Machine-learning estimates, not calculations

crystal & space group & case & functional & result \\
\hline
monoclinic ZrO2 & - & Sn substituting for Zr next to a vanadium interstitial defect & ML-estimated HSE & binding energy (positive if they attract) (between neutral defects) 0.62 eV \\
polar orthorhombic HfO2 & Pca21 & Ta substituting for Hf next to Ti substituting for Hf & ML-HSE & binding energy (positive if they attract) (Ta_Hf(+1) + Ti_Hf(+2) → Ta_Hf–Ti_Hf(+3)) -0.09 eV \\
CuAu-I ordered In0.5Ga0.5As & P-4m2 & Cd substituting for Ga next to Zn substituting for Ga, ordered alloy & ML-predicted HSE & binding energy (positive if they attract) (Cd_Ga(-1) + Zn_Ga(-1) + 2 h⁺ → Cd_Ga–Zn_Ga(0)) -0.02 eV \\
α-Al2O3 & - & Se substituting for O next to a Cl interstitial defect & ML-predicted HSE & binding energy (positive if they attract) (Se_O(0) + Cl_i(+1) → Se_O–Cl_i(+1)) 0.81 eV \\
wurtzite BeO & P63mc & S substituting for O next to a C interstitial defect & surrogate HSE & binding energy (positive if they attract) (S_O(0) + C_i(+1) → S_O–C_i(+1)) 1.03 eV \\
cubic Y2O3 & Ia-3 & Sr substituting for Y next to a C interstitial defect & ML-predicted HSE & binding energy (positive if they attract) (between neutral defects) 2.92 eV \\
4H-SiC & - & Au substituting for C next to P substituting for Si & ML-estimated HSE & binding energy (positive if they attract) (Au_C(-1) + P_Si(+1) → Au_C–P_Si(0)) 1.56 eV \\
diamond (C) & - & As at a substitutional site next to a vanadium interstitial defect & ML-predicted HSE & binding energy (positive if they attract) (Fermi level at the conduction band's bottom) 2.94 eV \\
ZnO & - & Ga substituting for Zn next to O on the Zn site & ML-HSE & binding energy (positive if they attract) (Ga_Zn(+1) + O_Zn(0) → Ga_Zn–O_Zn(+1)) 0.37 eV \\
Si & - & Na interstitial defect next to a Ni interstitial defect & estimated HSE & binding energy (positive if they attract) (between neutral defects) 0.06 eV \\
cubic Sc2O3 & Ia-3 & F on O's site next to In on Sc's site & estimated HSE & binding energy (positive if they attract) (Fermi level at mid-gap) 0.08 eV \\
tetragonal SrTiO3 & I4/mcm & S substituting for O next to Sc substituting for Ti & ML-estimated HSE & binding energy (positive if they attract) (Fermi level at the host's own trapped hole's level) 0.54 eV \\
AlN & - & Cl interstitial defect next to a Na interstitial defect & ML-predicted HSE & binding energy (positive if they attract) (between neutral defects) 3.28 eV \\
α-quartz SiO2 & P3221 & N substituting for O next to Na substituting for Si & ML-predicted HSE & binding energy (positive if they attract) (N_O(0) + Na_Si(0) → N_O–Na_Si(0)) 3.61 eV \\
2H-WSe2 & P63/mmc & Ag on W's site next to C on Se's site & ML-predicted HSE & binding energy (positive if they attract) (Ag_W(0) + C_Se(0) → Ag_W–C_Se(0)) 0.78 eV \\
c-BN & - & Ba substituting for B next to a N-site vacancy & surrogate HSE & binding energy (positive if they attract) (Ba_B(+1) + v_N(+1) → Ba_B–v_N(+2)) 4.53 eV \\
ZnTe & - & Cd substituting for Zn next to a Be interstitial defect & estimated HSE & binding energy (positive if they attract) (Cd_Zn(0) + Be_i(+2) → Cd_Zn–Be_i(+2)) 0.16 eV \\
zinc-blende InP & F-43m & F on P's site next to Ga on P's site & ML-estimated HSE & binding energy (positive if they attract) (between neutral defects) 1.59 eV \\
zincblende Si0.5Ge0.5 & F-43m & Cd substituting for Si next to Hf substituting for Ge, ordered alloy & ML-predicted HSE & binding energy (positive if they attract) (between neutral defects) 0.47 eV \\
Si2N2O & Cmc21 & S on O's site next to interstitial Mn & ML-HSE & binding energy (positive if they attract) (between neutral defects) 0.49 eV \\
GaN & - & Cu substituting for Ga next to F substituting for N & estimated HSE & binding energy (positive if they attract) (between neutral defects) 5.72 eV \\
GaP & - & Be interstitial defect next to a Ni interstitial defect & ML-estimated HSE & binding energy (positive if they attract) (Be_i(+2) + Ni_i(0) → Be_i–Ni_i(+2)) 0.28 eV \\
hexagonal La2O3 & - & Co interstitial defect next to a vanadium interstitial defect & ML-predicted HSE & binding energy (positive if they attract) (Fermi level at mid-gap) -0.01 eV \\
molybdenite (MoS2) & P63/mmc & Li substituting for Mo next to a native S interstitial & ML-predicted HSE & binding energy (positive if they attract) (Li_Mo(-1) + S_i(+1) → Li_Mo–S_i(0)) 2.95 eV \\